Crystal & Symmetry & Case & Theory & Remark & Result \\
\hline
cubic HfO$_{2}$(111) covered by DyNiSb(110) & - & - & ML-r2SCAN+rVV10 with HSE06 band edges & 4f levels left out & valence-band edge of DyNiSb above that of HfO$_{2}$ 4.00 eV \\
cation-ordered wurtzite Zn$_{3}$WN$_{4}$ & - & interstitial W & ML-HSE06 & further charges may be stable & acceptor ionization energy (0/-) 2.98 eV \\
amorphous Sb46Sr35Ta19 oxynitride with 14% N & - & - & ML-HSE06 & a learned potential made the glass & predicted electronic gap counting tail states 3.54 eV \\
monoclinic C$_{2}$H$_{5}$N$_{4}$O$_{3}$PZn & No. 15 & - & ML-HSE06 & - & predicted band gap E$_{g}$ 6.22 eV \\
tetragonal Sc$_{2}$Au$_{5}$P$_{2}$ & No. 123 & - & ML-r2SCAN+rVV10 & - & B$_{0}$ 133 GPa \\
a-Hf–Te–Se–S (21 at.% Hf, 34 at.% Te, 25 at.% Se and 20 at.% S) & - & - & ML-r2SCAN+rVV10 & a learned potential made the glass & Young's modulus 28.1 GPa \\
amorphous Zn44In30Hf26 oxide & - & - & ML-r2SCAN & a learned potential made the glass & static dielectric constant ε$_{0}$ 16.3 \\
interface of GaP with Ge$_{0.9375}$Sn$_{0.0625}$ grown on GaP(001) & - & - & ML-HSE06 + SOC & this method failed a lab check & conduction-band edge of Ge$_{0.9375}$Sn$_{0.0625}$ above that of GaP -0.37 eV \\